{"formula": "MoFeBa2O6", "sg": "P-1", "case": "(011)-oriented surface", "xc": "ML-r²SCAN", "specific surface energy [J/m2]": 0.8}